In place of calculations or measurements, all entries below give a machine-learned model's estimate of what the named method would yield. Some random noise has been added.

The work of separation after relaxation obtained with surrogate r2SCAN+rVV10 for Ta-ended ε-Fe2N-type Ta2N(0001) covered first with O at a dose of 5.8e14 cm^-2 and then with Sn(100) (remark: this method has passed no lab check, and failed one on pairs that react) is 1.29 J/m2.
This section concerns the Ta_Zn substitutional defect immediately neighbouring an interstitial Al atom in ZnSe, whose neutral-pair binding energy in surrogate HSE06 is about 1.06 eV.
The entry for RhSi on SiGe(001) with Be at a site normally held by Si at the interface (remark: an idealized interface) records the surrogate r2SCAN interface segregation energy (lowest-energy interface site minus semiconductor bulk site) as about -1.0 eV.
The surrogate HSE06 prediction for the defect binding energy (pair and separate parts all uncharged, positive means bound) of an extra Mn atom between lattice sites with Zr occupying one N site as its nearest neighbour in orthorhombic Si2N2O is about 5.4 eV.
